Estimates, from a fitted model

Columns: ML-estimated lattice thermal conductivity [W/(m K)]; ML-estimated coefficient of thermal conductivity [W m⁻¹ K⁻¹]; ML-estimated enthalpy of formation from the elements [eV atom⁻¹]
cubic Pr0.9Ru0.08Fe3.92Sb12 [Im-3] = 1.3 1.55 -0.21
Ag0.0005Cu0.0095Bi2Te2S = 0.9 0.81 -0.22
AgAs2Er = 2.6 16.1 -0.78
BaNaS2 = 1.2 1.52 -1.70
Sc3In9As2Se15 = 1.7 1.29 -0.90
Ca0.094Sr0.846Fe4Sb12.08 = 1.6 1.78 -0.19
As2CaCu6 = 1.3 18.3 -0.29
BiS3Si = 1.8 1.14 -0.58
As2CoFe = 6.0 4.18 -0.27
Ag2HgSnTe4 = 0.51 0.80 -0.15
tetragonal GeSb2Zn [I-42d] = 7.1 7.1 -0.08
InSnTe3 = 0.76 0.56 -0.28
Sr5Mn4AlSb7 = 1.4 1.64 -0.78
trigonal Be2Sb2Sr [P-3m1] = 7.5 6.9 -0.46
Cr0.44Co0.56P = 12 7.5 -0.57
NdCo0.05Ni8.95Ge4 = 2.8 8.8 -0.42
CdAg2SnTe4 = 0.8 1.03 -0.23
Ca0.98Fe4As0.01Sb12.07 = 1.6 1.79 -0.19
FeSmSn3 = 2.2 8.1 -0.43
Ag3Cd2In4PSe12 = 0.76 0.59 -0.48
TaNi2Bi = 2.9 10.8 -0.19
OsSSb2 = 4.8 5.6 -0.31
Al9Sm2V3 = 8 7.6 -0.38
AgBi2 = 0.9 14.4 0.04